Task: estimate the ML-HSE06 + SOC result for GaAs/Al0.6875Ga0.3125P on Al0.6875Ga0.3125As(001) (remark: this method failed a lab check).
Answer: valence band offset of GaAs with respect to Al₀.₆₈₇₅Ga₀.₃₁₂₅P 0.70 eV

Task: estimate the ML-HSE06 + SOC result for AlAs0.875Sb0.125/AlAs0.25Sb0.75 on Al0.375Ga0.625Sb(001) (remark: this method failed a lab check).
Answer: valence band offset of AlAs₀.₈₇₅Sb₀.₁₂₅ with respect to AlAs₀.₂₅Sb₀.₇₅ -0.18 eV

Q: What does ML-HSE06 + SOC give for Si0.3125Ge0.65625Sn0.03125/Si on Ge(110) (remark: this method failed a lab check)?
A: The valence band offset of Si₀.₃₁₂₅Ge₀.₆₅₆₂₅Sn₀.₀₃₁₂₅ with respect to Si is 0.38 eV.

Q: What does ML-HSE06 + SOC give for GaAs₀.₅Sb₀.₅/Al₀.₇₅Ga₀.₂₅As₀.₂₅Sb₀.₇₅, (001) orientation, at the in-plane lattice constant of GaAs₀.₂₅Sb₀.₇₅ (remark: this method failed a lab check)?
A: The valence band offset of GaAs₀.₅Sb₀.₅ with respect to Al₀.₇₅Ga₀.₂₅As₀.₂₅Sb₀.₇₅ is 0.22 eV.

Q: What does ML-HSE06 + SOC give for GaSb/In₀.₈₁₂₅Al₀.₁₈₇₅P, (001) orientation, at the in-plane lattice constant of In₀.₁₂₅Al₀.₈₇₅As (remark: this method failed a lab check)?
A: The valence band offset of GaSb with respect to In₀.₈₁₂₅Al₀.₁₈₇₅P is 1.53 eV.

Task: estimate the ML-HSE06 + SOC result for In₀.₄₃₇₅Ga₀.₅₆₂₅As₀.₀₆₂₅P₀.₉₃₇₅/GaAs, (001) orientation, at the in-plane lattice constant of GaAs (remark: this method failed a lab check).
Answer: valence band offset of In₀.₄₃₇₅Ga₀.₅₆₂₅As₀.₀₆₂₅P₀.₉₃₇₅ with respect to GaAs -0.41 eV

Q: What does ML-HSE06 + SOC give for In₀.₅₆₂₅Ga₀.₄₃₇₅P/Ge₀.₉₃₇₅Sn₀.₀₆₂₅, (110) orientation, at the in-plane lattice constant of GaAs (remark: this method failed a lab check)?
A: The valence band offset of In₀.₅₆₂₅Ga₀.₄₃₇₅P with respect to Ge₀.₉₃₇₅Sn₀.₀₆₂₅ is -1.11 eV.

Task: estimate the ML-HSE06 + SOC result for In₀.₁₈₇₅Ga₀.₈₁₂₅As₀.₆₈₇₅Sb₀.₃₁₂₅/In₀.₀₆₂₅Al₀.₈₁₂₅Ga₀.₁₂₅As, (001) orientation, at the in-plane lattice constant of GaAs (remark: this method failed a lab check).
Answer: valence band offset of In₀.₁₈₇₅Ga₀.₈₁₂₅As₀.₆₈₇₅Sb₀.₃₁₂₅ with respect to In₀.₀₆₂₅Al₀.₈₁₂₅Ga₀.₁₂₅As 0.99 eV

Q: What does ML-HSE06 + SOC give for In₀.₈₁₂₅Ga₀.₁₈₇₅As₀.₃₇₅P₀.₆₂₅/In₀.₃₁₂₅Al₀.₆₈₇₅As, (001) orientation, at the in-plane lattice constant of InAs₀.₆₂₅P₀.₃₇₅ (remark: this method failed a lab check)?
A: The valence band offset of In₀.₈₁₂₅Ga₀.₁₈₇₅As₀.₃₇₅P₀.₆₂₅ with respect to In₀.₃₁₂₅Al₀.₆₈₇₅As is 0.03 eV.

Q: What does ML-HSE06 + SOC give for In0.1875Al0.125Ga0.6875P/GaAs on GaAs(110) (remark: this method failed a lab check)?
A: The valence band offset of In₀.₁₈₇₅Al₀.₁₂₅Ga₀.₆₈₇₅P with respect to GaAs is -0.46 eV.

Q: What does ML-HSE06 + SOC give for In₀.₈₇₅Al₀.₁₂₅As/AlAs₀.₅Sb₀.₅, (001) orientation, at the in-plane lattice constant of In₀.₈₁₂₅Al₀.₁₈₇₅P (remark: this method failed a lab check)?
A: The valence band offset of In₀.₈₇₅Al₀.₁₂₅As with respect to AlAs₀.₅Sb₀.₅ is 0.05 eV.

Q: What does ML-HSE06 + SOC give for In0.875Ga0.125As/Cd0.125Mg0.875S0.5Se0.5 on InP(001) (remark: this method failed a lab check)?
A: The valence band offset of In₀.₈₇₅Ga₀.₁₂₅As with respect to Cd₀.₁₂₅Mg₀.₈₇₅S₀.₅Se₀.₅ is 1.90 eV.